Estimates from a network trained on simulations for real and hypothetical materials (not calculations)

[ML-r2SCAN meta-GGA] FeBaSn2O8 [Immm]: heat of formation = -1.67 eV per atom
[ML-r2SCAN meta-GGA] TiNiSi [P-62m]: heat of formation = -0.80 eV per atom
[ML-r2SCAN meta-GGA] La4Sc2Co3Cu4 [C2/c]: heat of formation = -0.07 eV per atom
[ML-r2SCAN+U] CaY2O4 [Fd-3m]: heat of formation = -3.69 eV per atom